Machine-learning estimates for real and hypothetical materials:

ML-r2SCAN gives Ba3Ru2IrO9 (R-3m) a plasma frequency ωp of 0.96 eV.

ML-r2SCAN+rVV10 gives WSe2 monolayer in contact with Cu(100) an ideal work of separation (unrelaxed) of 0.86 J/m².

ML-r2SCAN predicts that Ca4Sc7HfZr4AsS23 (No. 1) has a compression modulus of 57 GPa.

ML-r2SCAN+U predicts that KBaU2P4O16 (R-3) has a conduction-band effective mass of 20.3 m_e.